# Output of a DFT surrogate for real and hypothetical materials (not first-principles results)

amorphous S94La6 oxide by ML-HSE06 (remark: a learned potential made the glass) -> predicted E_gap (incl. tail states) 5.32 eV
As₉Ge₆Te₄₆Se₃₉ glass by ML-r²SCAN+D3 (remark: a learned potential made the glass) -> predicted gap without tail states 1.15 eV
amorphous Ti50As50 oxynitride with 24% N by ML-r2SCAN (remark: a learned potential made the glass) -> predicted E_gap (incl. tail states) 2.04 eV
amorphous Ti63Ge37 oxide by ML-HSE06 (remark: a learned potential made the glass) -> predicted E_gap (incl. tail states) 4.15 eV
amorphous Ge18Si8Se74 by ML-HSE06 (remark: a learned potential made the glass) -> predicted gap without tail states 2.45 eV
Sb₁₅Si₈Se₅₉S₁₈ glass by ML-HSE06 (remark: a learned potential made the glass) -> predicted gap without tail states 1.96 eV
47.1La₂O₃–45.6SiO₂–7.4TiO₂ glass (mol%) by ML-HSE06 (remark: a learned potential made the glass) -> predicted E_gap (incl. tail states) 5.22 eV
As₂₁Si₁₀Te₅₈Se₁₁ glass by ML-HSE06 (remark: a learned potential made the glass) -> predicted gap without tail states 1.52 eV